Neural-network predictions for known or invented materials:

With ML-HSE06 + spin-orbit coupling, we obtain for the interface of AlP with InAs₁₋ₓPₓ (x = 0.625) on a (110) GaAs substrate (remark: this method failed a lab check) a hole barrier from the first layer into the second of -0.94 eV.
Calculations on the interface of GaP₁₋ₓSbₓ (x = 0.1875) with GaAs on a (001) GaAs substrate with ML-HSE06 + spin-orbit coupling (remark: this method failed a lab check) yield a hole barrier from the first layer into the second of 0.01 eV.
Calculations on the interface of Al₀.₀₆₂₅Ga₀.₉₃₇₅As₀.₅Sb₀.₅ with GaAs₁₋ₓSbₓ (x = 0.25) on a (001) GaAs₀.₃₁₂₅P₀.₆₈₇₅ substrate with ML-HSE06 + spin-orbit coupling (remark: this method failed a lab check) yield a hole barrier from the first layer into the second of 0.24 eV.
With ML-HSE06 + spin-orbit coupling, we obtain for the interface of GaAs₁₋ₓSbₓ (x = 0.75) with In₀.₂₅Ga₀.₇₅As₀.₃₁₂₅P₀.₆₈₇₅ on a (001) GaAs substrate (remark: this method failed a lab check) a hole barrier from the first layer into the second of 1.17 eV.
With ML-HSE06 + spin-orbit coupling, we obtain for InAs0.875Sb0.125/InSb on InP(001) (remark: this method failed a lab check) a hole barrier from the first layer into the second of -0.82 eV.
With ML-HSE06 + spin-orbit coupling, we obtain for the interface of Hg₀.₄₃₇₅Cd₀.₅₆₂₅S₀.₀₆₂₅Se₀.₉₃₇₅ with In₀.₀₆₂₅Al₀.₈₇₅Ga₀.₀₆₂₅As on a (110) InP substrate (remark: this method failed a lab check) a hole barrier from the first layer into the second of -0.08 eV.
With ML-HSE06 + spin-orbit coupling, we obtain for the interface of Hg₀.₂₅Mg₀.₇₅S₀.₃₇₅Se₀.₃₁₂₅Te₀.₃₁₂₅ with InₓAl₁₋ₓSb (x = 0.5625) on a (001) In₀.₇₅Al₀.₂₅As substrate (remark: this method failed a lab check) a hole barrier from the first layer into the second of -1.56 eV.
With ML-HSE06 + spin-orbit coupling, we obtain for the interface of In₀.₆₈₇₅Al₀.₃₁₂₅As₀.₃₁₂₅Sb₀.₆₈₇₅ with GaSb on a (001) InAs substrate (remark: this method failed a lab check) a hole barrier from the first layer into the second of -0.15 eV.
With ML-HSE06 + spin-orbit coupling, we obtain for the interface of In₀.₁₂₅Al₀.₃₇₅Ga₀.₅P with AlₓGa₁₋ₓAs (x = 0.875) on a (001) GaAs substrate (remark: this method failed a lab check) a hole barrier from the first layer into the second of -0.07 eV.
Calculations on In0.125Al0.0625Ga0.8125Sb/In0.875Al0.125As on GaSb(001) with ML-HSE06 + spin-orbit coupling (remark: this method failed a lab check) yield a hole barrier from the first layer into the second of 0.63 eV.
Calculations on the interface of HgₓZn₁₋ₓSe (x = 0.1875) with GaAs₁₋ₓSbₓ (x = 0.75) on a (110) Al₀.₉₃₇₅Ga₀.₀₆₂₅P substrate with ML-HSE06 + spin-orbit coupling (remark: this method failed a lab check) yield a hole barrier from the first layer into the second of -1.57 eV.
With ML-HSE06 + spin-orbit coupling, we obtain for Zn0.1875Cd0.125Mg0.6875S0.75Se0.25/Si0.03125Ge0.96875 on MgS0.6875Se0.3125(110) (remark: this method failed a lab check) a hole barrier from the first layer into the second of -2.36 eV.
Calculations on In0.875Ga0.125As/In0.875Ga0.125As0.6875P0.3125 on InAs(001) with ML-HSE06 + spin-orbit coupling (remark: this method failed a lab check) yield a hole barrier from the first layer into the second of 0.05 eV.
Calculations on the interface of Hg₀.₃₁₂₅Mg₀.₆₈₇₅S₀.₆₂₅Te₀.₃₇₅ with In₀.₈₇₅Al₀.₁₂₅As₀.₆₈₇₅P₀.₃₁₂₅ on a (001) In₀.₇₅Al₀.₂₅As substrate with ML-HSE06 + spin-orbit coupling (remark: this method failed a lab check) yield a hole barrier from the first layer into the second of -0.44 eV.
With ML-HSE06 + spin-orbit coupling, we obtain for the interface of Si₁₋ₓGeₓ (x = 0.3125) with Si₁₋ₓGeₓ (x = 0.375) on a (001) Si₀.₅Ge₀.₅ substrate (remark: this method failed a lab check) a hole barrier from the first layer into the second of -0.03 eV.
With ML-HSE06 + spin-orbit coupling, we obtain for the interface of Si₀.₆₂₅Ge₀.₃₁₂₅Sn₀.₀₆₂₅ with Si₁₋ₓGeₓ (x = 0.0625) on a (001) Si₀.₁₂₅Ge₀.₈₇₅ substrate (remark: this method failed a lab check) a hole barrier from the first layer into the second of 0.16 eV.
Calculations on the interface of AlSb with InAs₀.₂₅P₀.₄₃₇₅Sb₀.₃₁₂₅ on a (001) GaSb substrate with ML-HSE06 + spin-orbit coupling (remark: this method failed a lab check) yield a hole barrier from the first layer into the second of 0.02 eV.
With ML-HSE06 + spin-orbit coupling, we obtain for the interface of In₀.₃₁₂₅Al₀.₄₃₇₅Ga₀.₂₅N with AlₓGa₁₋ₓN (x = 0.5) on a (0001) GaN substrate (remark: this method failed a lab check) a hole barrier from the first layer into the second of 0.42 eV.
With ML-HSE06 + spin-orbit coupling, we obtain for the interface of GaP with InₓAl₁₋ₓP (x = 0.1875) on a (001) GaAs substrate (remark: this method failed a lab check) a hole barrier from the first layer into the second of 0.55 eV.
With ML-HSE06 + spin-orbit coupling, we obtain for the interface of AlSb with InₓAl₁₋ₓAs (x = 0.4375) on a (110) InP substrate (remark: this method failed a lab check) a hole barrier from the first layer into the second of 0.81 eV.
Calculations on the interface of In₀.₂₅Ga₀.₇₅As₀.₇₅Sb₀.₂₅ with In₀.₄₃₇₅Al₀.₁₈₇₅Ga₀.₃₇₅As₀.₆₈₇₅Sb₀.₃₁₂₅ on a (001) GaSb substrate with ML-HSE06 + spin-orbit coupling (remark: this method failed a lab check) yield a hole barrier from the first layer into the second of 0.14 eV.
With ML-HSE06 + spin-orbit coupling, we obtain for the interface of InₓAl₁₋ₓP (x = 0.375) with In₀.₅Al₀.₄₃₇₅Ga₀.₀₆₂₅As on a (110) In₀.₈₇₅Al₀.₁₂₅As substrate (remark: this method failed a lab check) a hole barrier from the first layer into the second of -0.27 eV.
Calculations on the interface of In₀.₁₂₅Al₀.₅₆₂₅Ga₀.₃₁₂₅N with AlₓGa₁₋ₓN (x = 0.4375) on a (0001) GaN substrate with ML-HSE06 + spin-orbit coupling (remark: this method failed a lab check) yield a hole barrier from the first layer into the second of 0.05 eV.
With ML-HSE06 + spin-orbit coupling, we obtain for the interface of Ge with In₀.₆₂₅Al₀.₁₂₅Ga₀.₂₅As₀.₃₇₅P₀.₆₂₅ on a (110) Si substrate (remark: this method failed a lab check) a hole barrier from the first layer into the second of 0.76 eV.
Calculations on the interface of InₓGa₁₋ₓSb (x = 0.125) with Al₀.₇₅Ga₀.₂₅As₀.₂₅Sb₀.₇₅ on a (001) InP substrate with ML-HSE06 + spin-orbit coupling (remark: this method failed a lab check) yield a hole barrier from the first layer into the second of 0.61 eV.
With ML-HSE06 + spin-orbit coupling, we obtain for the interface of Si₁₋ₓGeₓ (x = 0.9375) with Si₁₋ₓGeₓ (x = 0.75) on a (001) Si₀.₅Ge₀.₅ substrate (remark: this method failed a lab check) a hole barrier from the first layer into the second of 0.20 eV.
Calculations on the interface of AlₓGa₁₋ₓSb (x = 0.6875) with In₀.₈₁₂₅Al₀.₁₈₇₅As₀.₇₅Sb₀.₂₅ on a (110) GaSb substrate with ML-HSE06 + spin-orbit coupling (remark: this method failed a lab check) yield a hole barrier from the first layer into the second of 0.21 eV.
With ML-HSE06 + spin-orbit coupling, we obtain for In0.4375Ga0.5625As/ZnS0.25Se0.4375Te0.3125 on InP(001) (remark: this method failed a lab check) a hole barrier from the first layer into the second of 0.43 eV.
Calculations on In0.5Al0.0625Ga0.4375As/AlAs0.5625Sb0.4375 on In0.28Ga0.72As(001) with ML-HSE06 + spin-orbit coupling (remark: this method failed a lab check) yield a hole barrier from the first layer into the second of -0.01 eV.
Calculations on the interface of In₀.₂₅Al₀.₆₂₅Ga₀.₁₂₅As with Al₀.₆₂₅Ga₀.₃₇₅As₀.₄₃₇₅P₀.₅₆₂₅ on a (001) GaP substrate with ML-HSE06 + spin-orbit coupling (remark: this method failed a lab check) yield a hole barrier from the first layer into the second of 0.48 eV.
Calculations on In0.125Ga0.875As/In0.5Al0.5P on InP(001) with ML-HSE06 + spin-orbit coupling (remark: this method failed a lab check) yield a hole barrier from the first layer into the second of 0.68 eV.
With ML-HSE06 + spin-orbit coupling, we obtain for the interface of AlAs₁₋ₓSbₓ (x = 0.375) with AlAs₁₋ₓSbₓ (x = 0.9375) on a (001) InP substrate (remark: this method failed a lab check) a hole barrier from the first layer into the second of -0.50 eV.